Estimates for ideal, clean interfaces

Crystal & Method & Remark & Work of separation (WoS) [J/m^2] \\
\hline
I4/mmm BaO2(001) on R-3c Ga2O3(10-11) & surrogate r2SCAN+rVV10 & - & 0.78 \\
Ca(111)/BaTiSi3O9(0001) & surrogate r2SCAN+rVV10 & this method failed a lab check: work of separation & 1.71 \\
SrHfO3(010)/rhombohedral CuAlO2(01-12) & surrogate r2SCAN+rVV10 & - & 1.77 \\
Pm-3m CsAu(110) on Pm-3m CsPbBr3(110) & surrogate r2SCAN+rVV10 & - & 0.35 \\
P4/mmm FePt(001) on C2/m Ni3Sn4(20-1) & surrogate r2SCAN+rVV10 & - & 3.49 \\
Immm K2PtS2(011) on P-3m1 MgBr2(0001) & surrogate r2SCAN+rVV10 & - & 0.23 \\
TiTc(111)/TaB2(10-11) & surrogate r2SCAN+rVV10 & - & 4.05 \\
I4/mmm La2BiO2(101) on Pm-3m FeRh(110) & surrogate r2SCAN+rVV10 & - & 1.88 \\
TaRu(101)/MgB4(101) & surrogate r2SCAN+rVV10 & this method failed a lab check: work of separation & 2.99 \\
HfGe2(010)/HoHg(111) & surrogate r2SCAN+rVV10 & - & 2.56 \\
V2O5(001)/ThSiO4(100) & surrogate r2SCAN+rVV10 & - & 0.7 \\
fcc Co(111)/CaAgAs(10-10) & surrogate r2SCAN+rVV10 & this method failed a lab check: work of separation & 2.42 \\